formula & space group & case & theory & result \\
\hline
Pd2HSe & Cm & - & ML-DFT-r2SCAN & shear modulus 21.7 GPa \\
hexagonal ruthenium metal & P6$_{3}$/mmc & dilute Pt dopant & ML-DFT-r2SCAN & E$_{sol}$ relative to the pure solute element 0.10 eV \\